Task: estimate the ML-HSE06 + SOC result for the In0.875Ga0.125As/Al0.5Ga0.5As0.375Sb0.625 heterojunction on GaAs(110) (remark: this method failed a lab check).
Answer: conduction-band offset (Al0.5Ga0.5As0.375Sb0.625 minus In0.875Ga0.125As) 0.63 eV

Task: estimate the ML-HSE06 + SOC result for the Zn0.6875Cd0.3125Se/Cd0.0625Mg0.9375S0.8125Se0.1875 heterojunction on GaAs(001) (remark: this method failed a lab check).
Answer: conduction-band offset (Cd0.0625Mg0.9375S0.8125Se0.1875 minus Zn0.6875Cd0.3125Se) 0.74 eV

Task: estimate the ML-HSE06 + SOC result for the In0.1875Al0.125Ga0.6875As/Al0.4375Ga0.5625As heterojunction on In0.5Ga0.5P(001) (remark: this method failed a lab check).
Answer: conduction-band offset (Al0.4375Ga0.5625As minus In0.1875Al0.125Ga0.6875As) 0.44 eV

Task: estimate the ML-HSE06 + SOC result for the Al0.625Ga0.375As0.125P0.875/AlP0.875Sb0.125 heterojunction on GaAs(001) (remark: this method failed a lab check).
Answer: conduction-band offset (AlP0.875Sb0.125 minus Al0.625Ga0.375As0.125P0.875) -0.14 eV